non-crystalline (ZrO2)0.857(Sc2O3)0.143
functional: ML-r2SCAN with HSE06's shift
remark: a learned potential made the glass; this method failed a lab check
estimated Tauc gap: 5.13 eV

amorphous Al57Te12S31
functional: ML-r2SCAN+rVV10
remark: a learned potential made the glass
formation energy: -0.64 eV/atom

(2 1 0) NbBaO3 surface (Pm-3m, No. 221)
functional: ML-r2SCAN+rVV10
surface energy: 1.69 J/m²

Zn2BeSe3 (Cc, No. 9), zinc on the selenium site (Zn_Se)
functional: ML-r2SCAN with HSE06 band edges
remark: further charges may be stable
transition level above valence band (+1/0): 1.63 eV

Ba2AlGaB2Mo3 (P6_3/mmc, No. 194)
functional: ML-revTPSS
estimated band gap: 0.00 eV

Pb2Be5Si3N10 (I-4, No. 82)
functional: ML-r²SCAN
formation energy: -0.81 eV per atom

Zn4Al12Ti15Sc5 (P6_3/mcm, No. 193)
functional: ML-r²SCAN
plasma frequency: 1.39 eV

SrRuO3(100) deposited on YB4(001)
functional: ML-r2SCAN+rVV10
remark: this method failed a lab check
work of separation: 4.17 J/m²

ZrMo2 on AlGaN2(000-1)
functional: ML-r2SCAN with HSE06 band edges
remark: this method failed a lab check
electron barrier: 1.07 eV

(11-26) InAuAgBa surface (R3m, No. 160)
functional: ML-r²SCAN
work function: 3.06 eV

F-43m BN(110) on Fm-3m PbTe(100)
functional: ML-r2SCAN+rVV10
remark: this method failed a lab check
work of separation: 0.38 J/m²

Zn4Mg7PbO12 (P3m1, No. 156), oxygen vacancy (Va_O) diffusion, ion charge: -2, path: the easiest
functional: ML-HSE06 on a learned potential's paths
migration barrier: 1.39 eV

Zn2PuO4 (Imma), temperature: 300
functional: ML-r²SCAN
mean lattice thermal conductivity with one isotope of each element at 300 K by the Boltzmann equation in r2SCAN: 6.7 W/(m K)

non-crystalline (TiO2)0.37(SiO2)0.35(ZrO2)0.28
functional: ML-r²SCAN
remark: a learned potential made the glass
static dielectric constant: 13.9

V3Zn2Tl3O14 (R-3m, No. 166)
functional: ML-r²SCAN
electronic permittivity by r2SCAN: 4.91

non-crystalline Ge10As8Te36S46 (at.%)
functional: ML-r2SCAN+rVV10
remark: a learned potential made the glass
Young's modulus: 16.7 GPa

Cd2Zn5Ge7As5P9 (Cc, No. 9), tin incorporated on the germanium sublattice (Sn_Ge)
functional: ML-DD-RSH-CAM
remark: further charges may be stable
transition level above valence band (+1/0): 0.01 eV

In in Ag at 400 K
functional: ML-r²SCAN
free energy of segregation to grain boundaries: -0.14 eV

Al0.875Ga0.125As0.5625P0.4375/GaAs0.625P0.375 on GaP(001)
functional: ML-HSE06 + SOC
remark: this method failed a lab check
electron barrier from the first layer into the second: 0.49 eV

O-terminated diamond(111)–ZrB2 interface
functional: ML-r2SCAN with HSE06 band edges
remark: this method failed a lab check
electron barrier: 3.66 eV

non-crystalline Zr63C21N4H12 (at.%, mass density 2.350 g cm⁻³)
functional: ML-r2SCAN+rVV10
remark: a learned potential made the glass
Young's modulus: 126 GPa

Li2SiSe3 (Cc, No. 9)
functional: ML-r2SCAN and r2SCAN+rVV10
electronic permittivity: 4.72

non-crystalline Fe52Nb6B42 (at.%)
functional: ML-r²SCAN
remark: a learned potential made the glass
formation energy: -0.07 eV/atom

non-crystalline La0.42B0.28Al0.15Ca0.15O0.95N0.317
functional: ML-r2SCAN with HSE06's shift
remark: a learned potential made the glass; this method failed a lab check
estimated Tauc gap: 3.98 eV